Estimated by a model fitted to DFT

With surrogate r2SCAN+rVV10, we obtain for Rh (111) on a W-terminated W₂B (001) (CuAl2 structure) substrate (remark: this method has passed no lab check, and failed one on pairs that react) an interfacial work of separation of 6.26 J/m2. With surrogate r2SCAN+rVV10, we obtain for a LiPd (10-10)/cubic TaN (100) junction an interfacial work of separation of 2.23 J/m2. With surrogate r2SCAN+rVV10, we obtain for a Cu₃Sn (100)/MgAg (100) junction an interfacial work of separation of 1.88 J/m2. With surrogate r2SCAN+rVV10, we obtain for a SrZnO₂ (001)/ZrSiO₄ (100) junction an interfacial work of separation of 2.31 J/m2. With surrogate r2SCAN+rVV10, we obtain for a bcc W (110)/FeAl₆ (100) junction an interfacial work of separation of 4.24 J/m2. With surrogate r2SCAN+rVV10, we obtain for a PtAl (100)/TaS₂ (0001) junction an interfacial work of separation of 1.17 J/m2. Calculations on a HoHg (111)/BaF₂ (111) junction with surrogate r2SCAN+rVV10 (remark: this method failed a lab check: work of separation) yield an interfacial work of separation of 0.89 J/m2. With surrogate r2SCAN+rVV10, we obtain for a ThRh₃ (100)/ThNi₂ (0001) junction an interfacial work of separation of 4.6 J/m2. With surrogate r2SCAN+rVV10, we obtain for a TaO₂ (100)/WS₂ (0001) junction (remark: this method failed a lab check: work of separation) an interfacial work of separation of 0.23 J/m2. Calculations on Cmce BaB2Se6(001) on P-4m2 Ga2AsP(112) [zincblende (110)] with surrogate r2SCAN+rVV10 yield an interfacial work of separation of 0.27 J/m2. Calculations on a Sc₅Si₃ (10-10)/Hf₂Te (001) junction with surrogate r2SCAN+rVV10 yield an interfacial work of separation of 1.93 J/m2. Calculations on a LaS (100)/InOF (101) junction with surrogate r2SCAN+rVV10 (remark: this method failed a lab check: work of separation) yield an interfacial work of separation of 2.42 J/m2. Calculations on a Nb (110)/hexagonal C (0001) junction with surrogate r2SCAN+rVV10 yield an interfacial work of separation of 1.2 J/m2. With surrogate r2SCAN+rVV10, we obtain for an YRh₂ (111)/NbPd₃ (001) junction an interfacial work of separation of 3.87 J/m2. With surrogate r2SCAN+rVV10, we obtain for R-3m Ti5Al2C3(0001) on P63/mmc Ta3AlC2(0001) an interfacial work of separation of 5.28 J/m2. With surrogate r2SCAN+rVV10, we obtain for an YP (100)/BaAg₅ (10-10) junction an interfacial work of separation of 1.14 J/m2.